| Formula | Symmetry | Functional | Remark | Highest-frequency Γ mode without LO–TO splitting [cm⁻¹] |
|---|---|---|---|---|
| Ba2Cd(BSe3)2 | Ccce | ML-r²SCAN0 | without LO-TO splitting | 759 |
| Sr₂(CN₂)Br₂ | P3̄m1, no. 164 | ML-r²SCAN | without LO-TO splitting | 2189 |
| Li₆Si₃MoW₂Au₂ | P4/nmm, no. 129 | ML-r²SCAN | without LO-TO splitting | 513 |
| TlBaZr₂O₆ | Fm3̄m, no. 225 | ML-r²SCAN | without LO-TO splitting | 731 |
| GaAl2Si2As3 | P63mc | ML-r²SCAN | without LO-TO splitting | 450 |
| L12 Fe₃Ge | - | ML-r²SCAN | without LO-TO splitting | 300 |
| Hg₃PSe₄Br | P6₃mc, no. 186 | ML-r²SCAN | without LO-TO splitting | 432 |
| Cs₃Li₂GeSe₄S₄ | P2₁/c, no. 14 | ML-r²SCAN+rVV10 | without LO-TO splitting | 479 |